Estimated by a model fitted to DFT

We ran ML-predicted r2SCAN+rVV10 on PtCoO2 (0001) (R-3m) with an YMg (111) (Pm-3m) overlayer and found that its work of separation is 5.76 J/m².

We ran ML-predicted r2SCAN+rVV10 on NaTmS2 (10-14) (R-3m) with a Pt5Se4 (001) (P2_1/c) overlayer (remark: this method failed a lab check: work of separation) and found that its work of separation is 0.8 J/m².

When ZrIr3 (110) (Pm-3m) with a La2BiO2 (103) (I4/mmm) overlayer is calculated with ML-predicted r2SCAN+rVV10, the work of separation is 2.33 J/m².

When P63/mcm Y5Ge3(10-10) on Pm-3m Ti3AlN(100) is calculated with ML-predicted r2SCAN+rVV10, the work of separation is 2.44 J/m².

We ran ML-predicted r2SCAN+rVV10 on Pm-3m TmIn3(111) on Fm-3m NiSi2(111) and found that its work of separation is 1.97 J/m².

When ZnP2 (001) (P4_32_12) with a Nb4N5 (001) (I4/m) overlayer is calculated with ML-predicted r2SCAN+rVV10 (remark: this method failed a lab check: work of separation), the work of separation is 1.12 J/m².

We ran ML-predicted r2SCAN+rVV10 on BaSe (100) (Fm-3m) with a Ni3Ge (100) (Pm-3m) overlayer (remark: this method failed a lab check: work of separation) and found that its work of separation is 1.51 J/m².

We ran ML-predicted r2SCAN+rVV10 on NaBr (100) (Fm-3m) with a Cu2CdSiTe4 (001) (I-42m) overlayer and found that its work of separation is 0.33 J/m².

We ran ML-predicted r2SCAN+rVV10 on Fd-3m MgCu2(111) on F-43m InAs(111)A (remark: this method failed a lab check: work of separation) and found that its work of separation is 1.74 J/m².

When SrSn (001) (Cmcm) with a Cu (100) (Fm-3m) overlayer is calculated with ML-predicted r2SCAN+rVV10, the work of separation is 1.75 J/m².

We ran ML-predicted r2SCAN+rVV10 on AlAs (100) (F-43m) with a LaFeO3 (100) (Pnma) overlayer and found that its work of separation is 1.18 J/m².

When Fm-3m ZrB12(110) on Cc Cu2SiS3(010) is calculated with ML-predicted r2SCAN+rVV10 (remark: this method failed a lab check: work of separation), the work of separation is 2.33 J/m².

We ran ML-predicted r2SCAN+rVV10 on NaTmS2 (10-14) (R-3m) with a BaO (100) (Fm-3m) overlayer and found that its work of separation is 1.11 J/m².

We ran ML-predicted r2SCAN+rVV10 on SrN2O6 (111) (Pa-3) with a Cs2GeF6 (111) (Fm-3m) overlayer and found that its work of separation is 0.18 J/m².

When Mo (100) (Im-3m) with a Ni2Si (100) (Pnma) overlayer is calculated with ML-predicted r2SCAN+rVV10, the work of separation is 5.1 J/m².

We ran ML-predicted r2SCAN+rVV10 on LaZn (111) (Pm-3m) with an Er (10-10) (P6_3/mmc) overlayer and found that its work of separation is 2.16 J/m².

When Fm-3m Mg2Ge(111) on P63mc BeO(10-10) is calculated with ML-predicted r2SCAN+rVV10, the work of separation is 0.59 J/m².

We ran ML-predicted r2SCAN+rVV10 on Cmmm Ta5B6(010) on Fd-3m Pd13Te3(100) and found that its work of separation is 4.57 J/m².

We ran ML-predicted r2SCAN+rVV10 on MgGeAs2 (110) (I-42d) with a SrS (100) (Fm-3m) overlayer and found that its work of separation is 0.51 J/m².

We ran ML-predicted r2SCAN+rVV10 on HfMo2 (100) (Fd-3m) with a Nb3Te (100) (Pm-3n) overlayer and found that its work of separation is 5.24 J/m².

When R-3c LaCuO3(01-12) on Pm-3m TbMg(100) is calculated with ML-predicted r2SCAN+rVV10, the work of separation is 7.31 J/m².

We ran ML-predicted r2SCAN+rVV10 on LaSn3 (111) (Pm-3m) with a NbB (001) (Cmcm) overlayer and found that its work of separation is 2.56 J/m².

We ran ML-predicted r2SCAN+rVV10 on AgMg (110)/BN (0001) (layered boron nitride type) (remark: this method failed its lab check) and found that its work of separation is 0.3 J/m².

We ran ML-predicted r2SCAN+rVV10 on CuAu (001) (P4/mmm) with a PdCoO2 (01-12) (R-3m) overlayer and found that its work of separation is 2.37 J/m².

When NaCl (100) (Fm-3m) with a ZnSnP2 (110) (I-42d) overlayer is calculated with ML-predicted r2SCAN+rVV10, the work of separation is 0.33 J/m².

We ran ML-predicted r2SCAN+rVV10 on PdTe (0001) (P6_3/mmc) with a Zr2Se (010) (Pnnm) overlayer and found that its work of separation is 2.92 J/m².

We ran ML-predicted r2SCAN+rVV10 on I4/mcm Co2B(110) on Im-3m Ta(110) and found that its work of separation is 5.18 J/m².

When CuS2 (110) (Pa-3) with a PtSb (10-10) (P6_3/mmc) overlayer is calculated with ML-predicted r2SCAN+rVV10, the work of separation is 0.81 J/m².

When Fm-3m Co(100) on Pbcn Mo2C(111) is calculated with ML-predicted r2SCAN+rVV10, the work of separation is 4.19 J/m².

We ran ML-predicted r2SCAN+rVV10 on ZnGa2S4 (100) (I-4) with an Y3TaO7 (010) (C222_1) overlayer and found that its work of separation is 0.98 J/m².

When AlInN2 (110) (Pmc2_1) [wurtzite (10-10)] with a NaCl (100) (Fm-3m) overlayer is calculated with ML-predicted r2SCAN+rVV10, the work of separation is 0.63 J/m².

When Sb2S3 (100) (Pnma) with a PrScO3 (101) (Pnma) overlayer is calculated with ML-predicted r2SCAN+rVV10, the work of separation is 0.69 J/m².